Estimated by a model fitted to DFT

At the estimated r2SCAN+rVV10 level, R-3m Bi2Te2S(0001) on P3121 Te(10-10) shows a work of separation of 0.23 J m⁻².
At the estimated r2SCAN+rVV10 level, cubic AcH2(110) deposited on cubic ZnGa2O4(110) (remark: this method failed a lab check: work of separation) shows a work of separation of 2.75 J m⁻².
At the estimated r2SCAN+rVV10 level, P4/mmm MnPt(101) on Fm-3m PbTe(100) (remark: this method failed a lab check: work of separation) shows a work of separation of 1.41 J m⁻².
At the estimated r2SCAN+rVV10 level, tetragonal ScPO4(110) deposited on cubic CaS(100) shows a work of separation of 0.45 J m⁻².
At the estimated r2SCAN+rVV10 level, rock-salt PaN(100) deposited on tetragonal Mo2B(001) shows a work of separation of 3.51 J m⁻².
At the estimated r2SCAN+rVV10 level, fcc Ni(100) deposited on cubic HfW2(100) shows a work of separation of 5.17 J m⁻².
According to estimated r2SCAN+rVV10, bcc W(110) deposited on tetragonal HfSiS(001) has a work of separation of 2.1 J m⁻².
At the estimated r2SCAN+rVV10 level, hexagonal YCu5(10-10) deposited on hexagonal AcCl3(10-10) (remark: this method failed a lab check: work of separation) shows a work of separation of 0.61 J m⁻².
According to estimated r2SCAN+rVV10, Fm-3m SrO(100) on I-42d MgGeP2(001) has a work of separation of 0.7 J m⁻².
At the estimated r2SCAN+rVV10 level, Cu3Au(111) bonded to Sc2Si2O7(110) (remark: this method failed a lab check: a work of adhesion's change between two substrates) shows a work of separation of 0.79 J m⁻².
At the estimated r2SCAN+rVV10 level, TiO2(110) [P42/mnm] deposited on monoclinic Ta2O5(100) shows a work of separation of 0.99 J m⁻².
According to estimated r2SCAN+rVV10, orthorhombic YGe(111) deposited on hexagonal Mo2GaC(0001) has a work of separation of 3.64 J m⁻².
According to estimated r2SCAN+rVV10, P63/mmc Ho(0001) on Fm-3m NaI(100) (remark: this method failed a lab check: work of separation) has a work of separation of 0.43 J m⁻².
At the estimated r2SCAN+rVV10 level, Fdd2 PtF4(100) on P-3m1 Ba5Nb4O15(0001) shows a work of separation of 1.17 J m⁻².
According to estimated r2SCAN+rVV10, fcc Rh(110) deposited on cubic Cu3TaSe4(100) (remark: this method failed a lab check: work of separation) has a work of separation of 1.87 J m⁻².
At the estimated r2SCAN+rVV10 level, cubic Mo3Si(110) deposited on cubic V3Sn(100) shows a work of separation of 4.98 J m⁻².